| Formula | Symmetry | Theory | Birefringence at long wavelengths |
|---|---|---|---|
| Cs2PuSe3 | C2/m | ML-r2SCAN+rVV10 shifted to the HSE06 gap | 0.38 |
| Al<sub>3</sub>Cr<sub>5</sub>Ni<sub>2</sub>O<sub>15</sub> | Pmna, orthorhombic | ML-r2SCAN+U shifted to the HSE06 gap | 0.261 |